Estimates, from a fitted model

# ML-estimated longitudinal sound velocity v_L [km/s]
ScNi₀.₈Co₀.₂Sb, 5.4
Mg₂Si₀.₇₉Sn₀.₂Sb₀.₀₀₉As₀.₀₀₁, 6.9
Mn1.071Ag0.02Zn0.0076Cd0.0013Te, 3.57
CCs2Br3, 2.16
AlCo₂C, 7.0
Li₂Mg₃Si₅O₁₄, 8.1
Fe₂SiC, 7.2
CrFePd₆, 4.82